Estimates from a network trained on simulations for possibly hypothetical materials (not calculations)

## Ta9V3Si2BiAu2 (space group Pm)
ML-r²SCAN results
rms Fermi velocity: 2.1 ×10⁵ m/s